formula  symmetry  method  predicted band gap [eV]
lanthanum scandium indium oxide LaSc15In32O72  P3, trigonal  ML-HSE06  4.0
Ir4K4NaO12Rb3  C2/c, monoclinic  ML-HSE06  1.8
Ge4Nb7O28Pt  Pm, monoclinic  ML-HSE06  1.6
chromium hafnium oxide CrHf2O4  I-4m2, tetragonal  ML-HSE06  0.2